Approximate values from a learned model for possibly hypothetical materials (not calculations).

With ML-r²SCAN, we obtain for Ga2Mg5 (space group No. 72) a mean interband ε2 from 800 to 2500 nm of 36.8.
Calculations on MnTi4Hf (space group No. 123) with ML-r²SCAN yield a mean interband ε2 from 800 to 2500 nm of 40.7.
Calculations on MgCuNiTi (space group No. 119) with ML-r²SCAN yield a mean interband ε2 from 800 to 2500 nm of 32.8.
With ML-r²SCAN, we obtain for CoRh2Ta (space group No. 123) a mean interband ε2 from 800 to 2500 nm of 23.7.
Calculations on Pd6ZnLiO4 (space group No. 72) with ML-r²SCAN yield a mean interband ε2 from 800 to 2500 nm of 17.0.
Calculations on Ca2Mg5 (space group No. 72) with ML-r²SCAN yield a mean interband ε2 from 800 to 2500 nm of 46.3.
With ML-r²SCAN, we obtain for Rh5Hf2P (space group No. 55) a mean interband ε2 from 800 to 2500 nm of 32.2.
With ML-r²SCAN, we obtain for IrInAsO (space group No. 129) a mean interband ε2 from 800 to 2500 nm of 4.2.
Calculations on NiSc4SeS2 (space group No. 10) with ML-r²SCAN yield a mean interband ε2 from 800 to 2500 nm of 21.6.
Calculations on CrZr (space group No. 63) with ML-r²SCAN yield a mean interband ε2 from 800 to 2500 nm of 39.6.
Calculations on SrMg2Rh2Sn2 (space group R-3m) with ML-r²SCAN yield a mean interband ε2 from 800 to 2500 nm of 24.1.
Calculations on Y3Mg2 (space group R-3c) with ML-r²SCAN yield a mean interband ε2 from 800 to 2500 nm of 31.9.